Estimated by a model fitted to DFT

ML-predicted r2SCAN+rVV10 predicts that I4/mmm Rb2HgO2(001) on Pnnm FeSe2(101) has a work of separation of 0.26 J m-2.
ML-predicted r2SCAN+rVV10 gives LiC (101) [Immm] covered by Sb2S3 (101) [Pnma] a work of separation of 0.37 J m-2.